A fitted model's guesses for real and hypothetical materials (not simulated directly).

crystal, symmetry, system, theory, remark, result
Sc2SnSe, "Cmcm, No. 63", -, ML-DFT-r2SCAN, -, shear modulus 42 GPa
MgP2O4, "P2_1/c, No. 14", "Mg_i defect, under the most favorable growth conditions for the defect", ML-r²SCAN+rVV10 with HSE06 band edges, further charges may be stable, formation energy with Fermi level in mid gap 4.3 eV
Ir, "R-3m, No. 166", dilute Cr solute, ML-r²SCAN+rVV10, -, heat of solution from its element -0.7 eV
Ti15IrS32, "R-3m, No. 166", -, ML-DFT-r2SCAN, -, bulk modulus 50 GPa
Al(111) contact to single-layer Bi2Se3, -, -, ML-r²SCAN+rVV10 with HSE06 band edges, this method failed a lab check, electron barrier -0.9 eV
C22H32N4O4, P-1, -, ML-r²SCAN+rVV10, -, mean electron mass 6 m_e
LiTcO4, "I4_1/a, No. 88", -, ML-DFT-r2SCAN, without LO-TO splitting, top optical phonon 961 cm-1
Hf3CaNb2Ga2, Pmmm, -, "ML-r²SCAN, quasi-harmonic to first order", -, mean linear thermal expansion at 300 K by r2SCAN 9 10⁻⁶/K